Estimates, from a fitted model

For each compound: ML-estimated in-plane lattice constant [angstroms]; ML-estimated ΔH_f [eV/atom]; ML-estimated bulk modulus [GPa]
Sm2Ni1.93Cd0.61Mg0.39 (P4/mbm): 8.10 -0.33 67
tetragonal Ru₂HfGe₂ (No. 139): 4.503 -0.58 183
tetragonal Mn₉BaGe₄ (No. 140): 6.35 -0.24 77
Sc3BiO6 (R-3): 8.63 -3.2 151
tetragonal Ag₄Te₀.₉Se₀.₁O₅ (No. 87): 8.88 -0.57 87
tetragonal NiMg₅Pr (No. 123): 7.29 -0.16 46.5
cubic SMo₂O₆ (No. 227): 9.40 -1.7 35.4
hexagonal Li₅BSb₃ (No. 193): 8.07 -0.45 31.0
hexagonal Ni₁.₉₄Zn₀.₀₆Mo₃O₈ (No. 186): 5.614 -1.8 165
SmB3C15N9F15 (P63/m): 11.17 -1.0 11.3
rhombohedral Lu₂N (No. 166): 3.447 -1.3 115
cubic SnDyAl₂ (No. 225): 5.163 -0.51 72
SrSbTe2Cl (P4/nmm): 4.595 -1.2 33.5
tetragonal Mn₃Si₀.₀₆P₀.₉₄ (No. 82): 9.37 -0.45 114
ErFe6P6 (P6/mmm): 6.264 -0.67 174
tetragonal Fe₁₁TiTm (No. 139): 8.58 -0.09 140
AgTbF4 (P-6): 5.938 -3.3 88
rhombohedral Zn₃V₂SrH₂O₁₀ (No. 166): 6.70 -2.1 84
cubic Ta₀.₃₃₅As₀.₃₃₅Sr₀.₁₁Zr₀.₀₄₉₅S₀.₀₆₀₅Ti₀.₁₁ (No. 229): 4.824 -0.9 123
rhombohedral Na₇SbO₆ (No. 146): 7.86 -1.7 61
tetragonal Nb₃Tb₂P₄ (No. 92): 5.848 -1.2 138
tetragonal Au₂HgYb₂ (No. 136): 7.01 -0.74 72
hexagonal V₃KS₂O₁₂ (No. 173): 7.88 -2.1 45.5
cubic Ca₃Al₄NdO₁₂ (No. 204): 6.95 -3.4 175
tetragonal Cd₀.₀₅In₀.₉₅ (No. 139): 5.684 -0.02 41.8
Tl3CN2 (P42/mnm): 7.24 0.27 31.6
Li6CoS4 (P63mc): 7.22 -1.3 45.4
tetragonal Zr₂KBaF₁₁ (No. 88): 8.68 -4.0 33.8
tetragonal LaAu₀.₈₇₁₂Cu₀.₀₇₅₈Sb₂ (No. 129): 4.503 -0.8 73
Cs2ZnF4 (I4/mmm): 4.471 -2.9 30.8
hexagonal Zn₀.₉₇Co₀.₀₃S (No. 186): 3.844 -1.0 78
hexagonal Sr₃As₁.₆₆B₀.₃₄O₂.₇₆ (No. 194): 6.080 -2.4 53